Estimated by a model fitted to DFT

compound; case; method; result
monoclinic HfO2; Mn occupying one Hf site in the first coordination shell of the Cu_i defect; surrogate HSE06; pair binding energy (Mn_Hf(-1) + Cu_i(+2) → Mn_Hf–Cu_i(+1)) 1.34 eV
4H-SiC; In_C-V_C pair carrying total charge -2; ML-predicted r2SCAN; activation energy for migration 4.27 eV